Machine-learning estimates, not calculations

| Compound | Method | Remark | Work of separation W_sep [J m-2] |
|---|---|---|---|
| hexagonal Be (10-10) on rhombohedral MoS2 (0001) | ML-estimated r2SCAN+rVV10 | this method failed a lab check: work of separation | 0.5 |